Estimates for ideal, clean interfaces

- PbFCl-type CaHBr(001) covered by hexagonal Tm(101̄0): ML-estimated r²SCAN+rVV10 (remark: this method failed a lab check: work of separation) work per unit area to separate the interface into two free surfaces 0.51 J m⁻²
- orthorhombic CaTiO₃(001) covered by cubic LaRu₂(110): ML-estimated r²SCAN+rVV10 (remark: this method failed a lab check: work of separation) work per unit area to separate the interface into two free surfaces 1.91 J m⁻²
- R-3m Bi2Te3(0001) on R-3m RbHoO2(10-14): ML-estimated r²SCAN+rVV10 work per unit area to separate the interface into two free surfaces 0.36 J m⁻²
- cubic V₃Sn(110) covered by fcc Pt(100): ML-estimated r²SCAN+rVV10 work per unit area to separate the interface into two free surfaces 6.79 J m⁻²